La4Sr3Se8 in No. 34 by ML-r2SCAN+rVV10 => formation energy -2.30 eV per atom
SnInICl2 in No. 1 by ML-HSE06+D3 => formation energy -0.83 eV per atom
glassy 85.1HfO2-14.9Ga2O3 (mol%) by ML-r2SCAN+rVV10 (remark: a learned potential made the glass) => mass density (ρ) 8.54 g/cm3
AlRbSe2 in No. 227 by ML-r2SCAN+rVV10, averaged at 300 K => direction-averaged hole mass 0.96 m_e
interface of AlxGa1−xN (x = 0.6875) with InxGa1−xN (x = 0.25), strained to GaN (0001) by ML-HSE06+SOC (remark: this method failed a lab check) => valence band offset ΔEv (positive if lower in the second layer) -0.68 eV
(1 0 0)-oriented CuPbLiSiTe4 surface in No. 82 by ML-r2SCAN => ionization potential 4.96 eV
interface of SrSnxTi1−xO3 (x = 0.25) with KTaxNb1−xO3 (x = 0.5), strained to Ba0.5Sr0.5TiO3 (001) by an ML model of a dielectric-dependent hybrid+SOC (remark: this method failed a lab check) => valence band offset ΔEv (positive if lower in the second layer) 0.07 eV
Ti2O(0001) with a hexagonal La(0001) overlayer by ML-r2SCAN+rVV10 (remark: this method failed a lab check) => work of separation W_sep 2.85 J m-2
Sr3Ge4P6 in No. 11 by ML-r2SCAN+rVV10 => bulk modulus B0 55 GPa
Sm2O2S(0001)/Si2CN4(100) interface, coincidence cell 2 by ML-r2SCAN+rVV10 with HSE06 band edges (remark: 4f levels left out) => valence band offset ΔEv (positive if lower in the substrate) 0.07 eV
a-ZrO2–Bi3Fe interface by ML-r2SCAN (remark: a learned potential made the glass) => unrelaxed work of adhesion 0.18 J m-2
(-1 1 1)-oriented Cr7Ba8N24Te surface in No. 1 by ML-r2SCAN => specific surface energy 0.50 J m-2
Rh2SiSb2Pd in No. 4 by ML-HSEsol => estimated E_gap 0.00 eV
amorphous Ni66B20Zr14 oxynitride with 10% N by ML-r2SCAN+rVV10 (remark: a learned potential made the glass) => energy of formation -1.98 eV per atom
SiAsPS5 in P2, S on Si's site by ML-HSE06 (remark: further charges may be stable) => E(0/−) - E_VBM 1.74 eV
Cs2HgO2(001)/InGaAs2(100) [zincblende (110)] interface, coincidence cell 2 by ML-r2SCAN+rVV10 with HSE06 band edges => valence band offset ΔEv (positive if lower in the substrate) 0.23 eV